{"compound": "La₇Mg₂N₈", "space_group": "No. 194", "system": "v(N)⁰ defect, N-rich", "method": "ML-r²SCAN", "ΔEf [eV]": 2.60}
{"compound": "Sr₂₄Hf₅TiO₃₆", "space_group": "No. 147", "system": "v(O)⁰ defect, O-rich", "method": "ML-r²SCAN", "ΔEf [eV]": 6.53}